Surrogate-model predictions

surrogate r2SCAN+rVV10 gives cubic HfW2(111) deposited on bcc Mo(110) a separation work of 6.2 J m-2. surrogate r2SCAN+rVV10 predicts that cubic HfRu(100) deposited on bcc Mo(111) has a separation work of 5.1 J m-2. surrogate r2SCAN+rVV10 gives cubic LaZn(111) deposited on cubic YNiBi(100) (remark: this method failed a lab check: work of separation) a separation work of 1.9 J m-2. surrogate r2SCAN+rVV10 predicts that tetragonal TiAl3(112) deposited on rhombohedral LaCuO3(11-20) has a separation work of 4.6 J m-2. surrogate r2SCAN+rVV10 predicts that fcc Pd(110) deposited on tetragonal CuAlSe2(110) (remark: this method failed a lab check: work of separation) has a separation work of 2.1 J m-2. surrogate r2SCAN+rVV10 gives cubic FeNi3(111) deposited on L12 ThRh3(111) a separation work of 3.8 J m-2. surrogate r2SCAN+rVV10 gives tetragonal Nb4O5(100) deposited on cubic ScPt(110) a separation work of 3.3 J m-2. surrogate r2SCAN+rVV10 predicts that rhombohedral PdCoO2(0001) deposited on orthorhombic As2O5(101) (remark: this method failed a lab check: work of separation) has a separation work of 2.4 J m-2. surrogate r2SCAN+rVV10 gives cubic Mo3Si(100) deposited on cubic RhSi(111) a separation work of 4.4 J m-2. surrogate r2SCAN+rVV10 gives cubic RuAl(100) deposited on rhombohedral TlBiS2(10-14) (remark: this method failed a lab check: work of separation) a separation work of 3.7 J m-2. surrogate r2SCAN+rVV10 gives tetragonal WB(001) deposited on trigonal Sb2Te(0001) a separation work of 1.2 J m-2. surrogate r2SCAN+rVV10 gives cubic TaC(100) deposited on tetragonal BaHI(001) (remark: this method failed a lab check: work of separation) a separation work of 0.4 J m-2. surrogate r2SCAN+rVV10 gives orthorhombic CaAg(010) deposited on orthorhombic Ir2Si(100) a separation work of 2.9 J m-2. surrogate r2SCAN+rVV10 gives I4/m Ga2Te5(100) on R-3m Sr2NI(0001) a separation work of 0.5 J m-2. surrogate r2SCAN+rVV10 predicts that hexagonal TaSi2(0001) deposited on monoclinic AsS2(100) (remark: this method failed a lab check: work of separation) has a separation work of 1.8 J m-2. surrogate r2SCAN+rVV10 gives Cmce Ga(001) on Fm-3m Ag(110) a separation work of 1.6 J m-2. surrogate r2SCAN+rVV10 predicts that α-V2C(110) deposited on bcc Li(100) has a separation work of 2.1 J m-2. surrogate r2SCAN+rVV10 gives FeB-type ZrGe(001) deposited on orthorhombic RbO(011) (remark: this method failed a lab check: work of separation) a separation work of 0.7 J m-2. surrogate r2SCAN+rVV10 predicts that Fddd Ag2SeO4(011) on Pm-3m KZnF3(110) has a separation work of 0.8 J m-2. surrogate r2SCAN+rVV10 gives Ti(0001) deposited on B-terminated MgB2(0001) (remark: this method has passed no lab check, and failed one on pairs that react) an ideal work of separation (W_sep) of 8 J m-2. surrogate r2SCAN+rVV10 gives orthorhombic Ir2Si(001) deposited on tetragonal ZrSiS(001) a separation work of 1.3 J m-2. surrogate r2SCAN+rVV10 predicts that orthorhombic CuTe(001) deposited on monoclinic NbTe2(20-1) has a separation work of 0.3 J m-2. surrogate r2SCAN+rVV10 gives RuAl(110) deposited on B-terminated ScB2(0001) (remark: this method has passed no lab check, and failed one on pairs that react) an ideal work of separation (W_sep) of 5.1 J m-2. surrogate r2SCAN+rVV10 gives orthorhombic HfSi2(010) deposited on 1T'-MoTe2(001) a separation work of 1.4 J m-2. surrogate r2SCAN+rVV10 predicts that Pm-3m NbO(110) on Pm-3m BaZrO3(110) (remark: this method failed a lab check: work of separation) has a separation work of 2.4 J m-2. surrogate r2SCAN+rVV10 predicts that orthorhombic Rb2P3(111) deposited on cubic SrTiO3(100) has a separation work of 0.8 J m-2. surrogate r2SCAN+rVV10 predicts that tetragonal Pd4Se(110) deposited on cubic LaPt2(110) has a separation work of 3.8 J m-2. surrogate r2SCAN+rVV10 gives cubic FeNi3(111) deposited on cubic PdCu3(100) a separation work of 3.7 J m-2. surrogate r2SCAN+rVV10 gives rhombohedral Te4O9(0001) deposited on hexagonal WS2(0001) a separation work of 0.3 J m-2. surrogate r2SCAN+rVV10 gives orthorhombic Sc2S3(001) deposited on cubic InP(110) a separation work of 0.6 J m-2. surrogate r2SCAN+rVV10 predicts that cubic YP(100) deposited on half-Heusler TmNiSb(110) (remark: this method failed a lab check: work of separation) has a separation work of 1.4 J m-2. surrogate r2SCAN+rVV10 predicts that tetragonal PaAs2(001) deposited on cubic KZnF3(100) (remark: this method failed a lab check: work of separation) has a separation work of 1.2 J m-2.